Estimates for ideal, clean interfaces

L12 ThRh3(111) on top of orthorhombic SrSn(010) / ML-estimated r2SCAN+rVV10 / work of separation (WoS): 1.97 J/m^2
tetragonal Nb5Se4(100) on top of tetragonal Pt2Si(101) / ML-estimated r2SCAN+rVV10 / work of separation (WoS): 0.89 J/m^2
Fm-3m KF(100) on Fm-3m Rb2TeCl6(100) / ML-estimated r2SCAN+rVV10 / work of separation (WoS): 0.18 J/m^2
Ga-terminated Ti2GaC(0001)/Al3Sc(111) interface / ML-estimated r2SCAN+rVV10 (remark: this method has passed no lab check, and failed one on pairs that react) / interfacial cleavage energy: 2.47 J/m^2
α-Ga(111) on top of cubic PbSe(110) / ML-estimated r2SCAN+rVV10 (remark: this method failed a lab check: work of separation) / work of separation (WoS): 0.93 J/m^2
tetragonal WO3(001) on top of scheelite-type SrZnF4(001) / ML-estimated r2SCAN+rVV10 / work of separation (WoS): 0.64 J/m^2
3C-Ag(111) on top of tetragonal Cu2CdSiTe4(110) / ML-estimated r2SCAN+rVV10 (remark: this method failed a lab check: work of separation) / work of separation (WoS): 0.84 J/m^2
orthorhombic LaRh(010) on top of cubic Laves phase NdMg2(100) / ML-estimated r2SCAN+rVV10 / work of separation (WoS): 1.5 J/m^2
P-6m2 WC(10-10) on P-4m2 AlGaAs2(100) [zincblende (110)] / ML-estimated r2SCAN+rVV10 (remark: this method failed a lab check: work of separation) / work of separation (WoS): 2 J/m^2
Pm-3n Nb3Pt(111) on Fm-3m ScS(100) / ML-estimated r2SCAN+rVV10 / work of separation (WoS): 2.29 J/m^2
hexagonal Mo2GaC(10-10) on top of cubic NiAl(110) / ML-estimated r2SCAN+rVV10 / work of separation (WoS): 2.14 J/m^2
cubic YZn(100) on top of tetragonal Mo5Ge3(100) / ML-estimated r2SCAN+rVV10 / work of separation (WoS): 2.89 J/m^2
cubic LaZn(110) on top of NaCl-type TbAs(100) / ML-estimated r2SCAN+rVV10 / work of separation (WoS): 1.7 J/m^2
Be(0001) on HfC(001) (rock salt structure) / ML-estimated r2SCAN+rVV10 (remark: this method has passed no lab check, and failed one on pairs that react) / interfacial cleavage energy: 2.14 J/m^2
P6222 NbGe2(10-11) on Pnma PbBr2(001) / ML-estimated r2SCAN+rVV10 (remark: this method failed a lab check: work of separation) / work of separation (WoS): 0.68 J/m^2
orthorhombic Sr3P4(010) on top of matlockite-type PbBrF(001) / ML-estimated r2SCAN+rVV10 / work of separation (WoS): 0.42 J/m^2